# Neural-network predictions for known or invented materials

Task: estimate the ML-r²SCAN+D4 result for Ba6LuS6I6 (R3m).
Answer: elastic shear modulus 8.7 GPa

Task: estimate the ML-r²SCAN on a learned potential's paths result for Ca migration by the interstitial mechanism in Ca4RhZn3 (Pmm2) (path: the easiest).
Answer: migration energy 0.21 eV

Q: What does ML-r²SCAN+rVV10 give for ScVWO7 (P-1)?
A: The elastic shear modulus is 34.7 GPa.

Q: What does ML-r²SCAN+U give for Mn2Fe3CuF12 (I-4m2) (remark: without LO-TO splitting)?
A: The highest-frequency Γ mode without LO–TO splitting is 502 cm^-1.

Q: What does ML-DFT-r2SCAN give for the neutral gallium vacancy (V_{Ga}) in MgGaPt (I4mm) (under gallium-rich conditions)?
A: The E_form is 0.59 eV.

Q: What does ML-HSE06, on the structure from r²SCAN+rVV10 give for GeAt2 (P-3m1)?
A: The optical dielectric constant ε∞ calculated with HSE06 is 9.3.

Task: estimate the ML-DFT-HSE06 result for Sr2OsH6 (Fm-3m).
Answer: predicted bandgap energy 3.78 eV

Q: What does ML-DFT-r2SCAN give for YNbIn2O2 (Imm2)?
A: The predicted bandgap energy is 0.00 eV.